TiB2 (10-12) deposited on MgF2 (110) was studied in ML-r2SCAN+rVV10 (remark: this method failed a lab check), where its work of separation equals 1.02 J m⁻².

Within ML-r2SCAN+rVV10, monoclinic Ga2O3 (100) deposited on InGaP2 (001) [zincblende (100)] (remark: this method failed a lab check) is found to have a work of separation of 0.70 J m⁻².

CaO2H2 (0001) deposited on CaS (100) was studied in ML-r2SCAN+rVV10 (remark: this method failed a lab check), where its work of separation equals 0.52 J m⁻².

Cd (10-10) deposited on BaSnO3 (100) was studied in ML-r2SCAN+rVV10 (remark: this method failed a lab check), where its work of separation equals 1.21 J m⁻².

GdAlO3 (100) deposited on OsSb2 (010), fit 2 was studied in ML-r2SCAN+rVV10 (remark: this method failed a lab check), where its work of separation equals 0.67 J m⁻².

CuAu (101) deposited on Ba2MgWO6 (110) was studied in ML-r2SCAN+rVV10 (remark: this method failed a lab check), where its work of separation equals 0.90 J m⁻².

Within ML-r2SCAN+rVV10, Mg (0001) deposited on cubic C (111) (remark: this method failed a lab check) is found to have a work of separation of 4.34 J m⁻².

Within ML-r2SCAN+rVV10, VH2 (111) deposited on CuInTe2 (001) (remark: this method failed a lab check) is found to have a work of separation of 0.81 J m⁻².

Within ML-r2SCAN+rVV10, Fm-3m Mg2Ge(110) on R-3m Sb2Te3(0001) (remark: this method failed a lab check) is found to have a work of separation of 0.53 J m⁻².

Within ML-r2SCAN+rVV10, TiSb2 (101) deposited on ZnGeO3 (0001) (remark: this method failed a lab check) is found to have a work of separation of 0.91 J m⁻².

Within ML-r2SCAN+rVV10, Sr2Nb5O9 (001) deposited on Si (110), fit 3 (remark: this method failed a lab check) is found to have a work of separation of 1.39 J m⁻².

Ba2PCl (0001) deposited on WS2 (0001) was studied in ML-r2SCAN+rVV10 (remark: this method failed a lab check), where its work of separation equals 0.17 J m⁻².

P63/mmc Ti2GaC(0001) on C2/m Pt3Si(11-1) was studied in ML-r2SCAN+rVV10 (remark: this method failed a lab check), where its work of separation equals 5.22 J m⁻².

LaS (100) deposited on VNi3 (001) was studied in ML-r2SCAN+rVV10 (remark: this method failed a lab check), where its work of separation equals 2.37 J m⁻².

ThOS (001) deposited on Cd (0001) was studied in ML-r2SCAN+rVV10 (remark: this method failed a lab check), where its work of separation equals 0.64 J m⁻².

Within ML-r2SCAN+rVV10, LiZn (111) deposited on ZnGeN2 (100) (remark: this method failed a lab check) is found to have a work of separation of 2.02 J m⁻².

ZnTe (110) deposited on YPd3 (110) was studied in ML-r2SCAN+rVV10 (remark: this method failed a lab check), where its work of separation equals 2.08 J m⁻².

Within ML-r2SCAN+rVV10, Pnna BiTaO4(010) on P-3m1 Hf2N2S(01-11) (remark: this method failed a lab check) is found to have a work of separation of 0.69 J m⁻².

TlInTe2 (110) deposited on TiO (201) was studied in ML-r2SCAN+rVV10 (remark: this method failed a lab check), where its work of separation equals 1.11 J m⁻².

BaMg2P2 (0001) deposited on NiSi2 (110), fit 4 was studied in ML-r2SCAN+rVV10 (remark: this method failed a lab check), where its work of separation equals 1.02 J m⁻².

Within ML-r2SCAN+rVV10, TiCoSb (110) deposited on PtF4 (100), fit 3 (remark: this method failed a lab check) is found to have a work of separation of 3.97 J m⁻².

Bi2Se3 (0001) deposited on BiI3 (0001) was studied in ML-r2SCAN+rVV10 (remark: this method failed a lab check), where its work of separation equals 0.21 J m⁻².

Pd2Si (10-10) deposited on Sr2PdO3 (001) was studied in ML-r2SCAN+rVV10 (remark: this method failed a lab check), where its work of separation equals 1.43 J m⁻².

Within ML-r2SCAN+rVV10, Ru (10-10) deposited on PaIr3 (111) (remark: this method failed a lab check) is found to have a work of separation of 5.18 J m⁻².

Within ML-r2SCAN+rVV10, K2Se (111) deposited on K2Pt (111) (remark: this method failed a lab check) is found to have a work of separation of 0.38 J m⁻².

Cs2TeCl6 (110) deposited on Dy (0001) was studied in ML-r2SCAN+rVV10 (remark: this method failed a lab check), where its work of separation equals 2.34 J m⁻².

MgTiO3 (0001) deposited on KNdTe2 (10-14) was studied in ML-r2SCAN+rVV10 (remark: this method failed a lab check), where its work of separation equals 0.82 J m⁻².

InGaSb2 (100) [zincblende (110)] deposited on Li3Sb (100), fit 3 was studied in ML-r2SCAN+rVV10 (remark: this method failed a lab check), where its work of separation equals 0.75 J m⁻².

Al (111) deposited on PdF4 (100) was studied in ML-r2SCAN+rVV10 (remark: this method failed a lab check), where its work of separation equals 6.15 J m⁻².

Within ML-r2SCAN+rVV10, Fd-3m TiW(110) [bcc (110)] on P63/mmc BN(0001) (remark: this method failed a lab check) is found to have a work of separation of 0.59 J m⁻².

Within ML-r2SCAN+rVV10, Nb (110) deposited on Au (100), fit 4 (remark: this method failed a lab check) is found to have a work of separation of 3.90 J m⁻².

YNiBi (110) deposited on Lu2Si2O7 (110) was studied in ML-r2SCAN+rVV10 (remark: this method failed a lab check), where its work of separation equals 1.01 J m⁻².